Approximate values from a learned model:

ML-r²SCAN predicts that a-(SiO₂)₀.₆₅₂(MgO)₀.₂₄₃(Y₂O₃)₀.₁₀₅ (remark: a learned potential made the glass) has a predicted gap with tail states of 4.59 eV.